VCoSr3O7 (Cm) by ML-r2SCAN+U => predicted bandgap energy 0.52 eV
BaGePb21O30 (Cmcm) by ML-r2SCAN => shear modulus G 19.1 GPa
Sc2H3As3O9 (P2_1), (20-1) surface, from the bulk band edges by ML-r2SCAN => ionization potential (IP) 7.03 eV
In (001)/TiS3 monolayer by ML-r2SCAN+rVV10 with HSE06 band edges (remark: this method failed a lab check) => Schottky barrier to the conduction band 0.19 eV